Within ML-r2SCAN+rVV10, YPSe4 (P-1) (remark: without LO-TO splitting) is found to have a highest zone-center phonon frequency of 470 cm-1. Within ML-r2SCANh, Bi3Ga5O12 (P1) (remark: without LO-TO splitting) is found to have a highest zone-center phonon frequency of 769 cm-1. Within ML-DFT-HSE06, Rb2Pb2Ge2O7 (P-3m1) (remark: without LO-TO splitting) is found to have a highest zone-center phonon frequency of 888 cm-1. Y2Co3GaO8 (P-1, triclinic) was studied in ML-DFT-r2SCAN (remark: without LO-TO splitting), where its highest zone-center phonon frequency equals 663 cm-1.